These calculated values have been blurred a little, so none is exact.

If you need the segregation energy per point defect for a Ru (10-13) grain boundary with C at interstitial site 1 and O at interstitial site 2, approximate r2SCAN meta-GGA gives about -0.90 eV.
For the segregation energy per point defect for the Σ5(310) CSL boundary of W (cell enlarged 2-fold) hosting B in interstitial cavity 1, the approximate r2SCAN meta-GGA value is about -5.12 eV.
Checked the approximate r2SCAN meta-GGA segregation energy per point defect for a (10-14) grain boundary in Ru, second form, with O in hole 2 and C in hole 3 and C for its tight atom and got about -1.60 eV.
The approximate r2SCAN (VASP, on a learned potential's structure, cutoff ev: 450, mesh ang: 32, semicore: True) result for the segregation energy per point defect of a (10-11) grain boundary in Ru with O in hole 1 is -1.5 eV.
Note on a Σ27(115) grain boundary in Cu (structure 2) with S at interstitial site 1: segregation energy per point defect with approximate r2SCAN meta-GGA is about -0.04 eV.
What does approximate LDA (VASP, on a learned potential's structure) give for the segregation energy per point defect of a Σ5(210) GB in Rh with interstitial O at site 1? -1.50 eV.
The approximate r2SCAN meta-GGA data give the segregation energy per point defect for a Σ19(116) grain boundary in W, second form, with H for its roomy atom as about 1.44 eV.
The entry for a (10-11) ruthenium grain boundary doped with O interstitially in void 2 and substitutionally on the tightly packed Ru site records the approximate r2SCAN (VASP, on a learned potential's structure, cutoff ev: 450, grain ang: 15, mesh ang: 45, relaxed ang: 10, semicore: True) segregation energy per point defect as -1.91 eV.
If you need the segregation energy per point defect for Σ9(221) Cu with C_i at GB sites 1 and 3 plus C_Cu at the loose GB site, approximate r2SCAN (Ansatz, relaxing) gives -1.21 eV.
